Machine-learning estimates for materials that may not exist (not calculations):

Q: What does ML-r²SCAN give for a-HfO₂ with a Re₃Be overlayer (remark: a learned potential made the glass; this method failed a lab check)?
A: The effective work function is 3.96 eV.

Task: estimate the ML-r²SCAN result for AlPb on amorphous HfO2 (remark: a learned potential made the glass; this method failed a lab check).
Answer: effective work function 3.61 eV